Machine-learning estimates, not calculations

Ag on La's site next to Ni on La's site in rhombohedral LaAlO3 (R-3c) was studied in ML-predicted hybrid DFT (HSE06), where its binding energy (positive if they attract) (between neutral defects) equals 0.72 eV.